Estimates, from a fitted model

ML-estimated atomic volume [Å³]:
NbErGe 20
Re₃Rb₂Se₄I₃ 33
V₂S₂O₉ 11.7
TiNa₃O₄F₃ 12.5
Yb₁.₉Y₀.₁Cr₂C₃ 12.9
Ca2Os3C5 13.5
Na₆Ni₃Ge₆Rh₄O₂₄ 11.3
SnH₆C₆N₄F₂ 11.6
NiB₂As₂H₆O₁₂ 9.3
AuTa₇ 17.9
Cs₄Sb₂Au₇ 32
IrAuN₂ 12.2
SnFeBaP₃O₁₂ 13.5
K2Mg2CoH6 14.1
NbH₆O₂SeCl₅ (space group Cmc2₁, No. 36) 17.1
Li₀.₀₃Na₂.₉₇SbB₀.₀₅₉O₄.₀₈₉ 12.2
PrTe₂H₃O₉ 11.7
TlV2HO7 (space group P21/c) 13.2
SbPOI₈ 40
AgHg2ClO2 18.7
Co₂GaPr₂ (space group C2/c, No. 15) 21
C₆Cl₂CoH₄Ni₂S 13.2
Pt₂InEr (space group Fm3̄m, No. 225) 19.3
Li₃ClO 11.6
CaSO₃ 13.4
AlInPO₆ 11.7
EuICl 30
SnCrTe₃ 29
VKO₂ 13.8
MgSi₄Ir₃ (space group Cmcm, No. 63) 14.7
Sm5Re2O12 13.7
GaCsH₂ 22